The room-temperature ML-estimated bandgap in KSm0.6La0.4Se2 (potassium samarium lanthanum selenide) is 3.0 eV.
The ML-estimated energy gap of Br3Cl3Rb2Te is 1.89 eV.
AlSb0.78As0.22 -> ML-estimated fundamental band gap: 1.53 eV
Os0.1Ru0.9S2's room-temperature ML-estimated band gap is 1.33 eV.
For Ba2CaN2 (barium calcium nitride): ML-estimated band gap ≈ 1.70 eV
Working with BaCaEu2Ni2O7? Remember its ML-estimated band gap is 2.65 electron volts.
In contrast, SrLi2GeSe4 has an ML-estimated band gap of 2.1 eV.
Among its properties, Lu0.52Tb0.48VO4 (lutetium terbium vanadium oxide) has an ML-estimated band gap of 4.17 eV.
At room temperature, AgIn0.97Sn0.03O2 (silver indium tin oxide) has an ML-estimated band gap of 4.18 electron-volts.
Here, Sr6TeS5 has an ML-estimated forbidden gap of 4.4 eV.
Sr0.86Ba0.14Cu2O2 (strontium barium copper oxide) has an ML-estimated band gap of 3.37 electronvolts.
Mo0.5Pd0.5S2 (molybdenum palladium sulfide), ML-estimated bandgap: 2.12 electron-volts (RT)
Key facts about Sn0.8Ge0.2Se
• ML-estimated band gap: 0.58 electron volts
The standard ML-estimated band-gap energy of RbYbZnS3 is 2.54 eV.
It is well established that the ML-estimated band-gap energy of Sr3BiSe3F3 is 1.4 eV.
One useful number: K3Ta2PS11 has an ML-estimated energy gap of 2.17 electron volts.